compound, space group, theory, remark, predicted band gap [eV]
CsKTeO3, P-3m1, an ML model of an optimally tuned hybrid with spin-orbit coupling, -, 6.4
orthorhombic Na2MgSiTe2Se2, #31, ML-HSE06, -, 2.6
TlCdMoF6, P-31c, ML-HSE06, -, 3.3
Ag2SnF8, C2/m, ML-HSE06, -, 2.7
trigonal NaTlPaBr6, #163, ML-HSE06, -, 3.3
tetragonal K2TcH9, #109, ML-HSE06, -, 5.6
KCu2RuBr8, P-1, ML-HSE06, -, 0.9
orthorhombic Y2Te3 (yttrium(III) telluride), #42, ML-HSE06, -, 1.2
cubic Ba6GeO8, #225, ML-HSE06, -, 2.3
triclinic Mn7Ga14Si2Te14Se3O14, #2, ML-HSE06, -, 1.7
HfNb2Sb, Cmcm, ML-HSE06, -, 0.0
triclinic Rb6V3S4O2F3, #2, ML-HSE06, -, 2.4
trigonal Ni3W4S8Br6, #149, ML-HSE06, -, 1.8
orthorhombic K2TeS2, #36, ML-DD-r2SCANH with spin-orbit coupling, -, 2.2
monoclinic CaAgCuCl4, #12, ML-HSE06, -, 3.6
tetragonal BeZnSi2As4, #82, ML-HSE06 with spin-orbit coupling, -, 1.6
monoclinic K3TlBr6, #14, ML-HSE06, -, 2.9
tetragonal CoRhNbO6, #102, ML-HSE06, -, 1.0
orthorhombic BaZnPtTe3, #31, ML-HSE06, -, 0.9
tetragonal TcAg4Mo3O12, #123, ML-HSE06, -, 0.1
orthorhombic AlFeB3O7, #43, ML-HSE06, -, 3.9
Er6Zr3GeS17, Cm, ML-HSE06, 4f levels left out, 2.0
rhombohedral YAlFeBO6, #146, ML-DD-r2SCANH, -, 4.5
orthorhombic MgNiAs, #62, ML-HSE06, -, 0.0
Na2Ge2O5, Pmm2, ML-DD-r2SCANH with spin-orbit coupling, -, 6.2
trigonal NaLiZnSe2, #156, ML-HSE06, -, 2.2
monoclinic Tl2S5 (thallium pentasulfide), #15, ML-HSE06+D3, -, 1.7
trigonal B9H16O, #144, ML-HSE06, -, 6.7
Fr2Zn10Cd4ReCl30, P21, ML-HSE06, -, 2.7
monoclinic SrLi3FeSiN4, #9, ML-HSE06, -, 2.8
monoclinic KCo2Se3, #11, ML-HSE06, -, 1.2
YbAl3AmO7, Cmm2, ML-HSE06, -, 0.2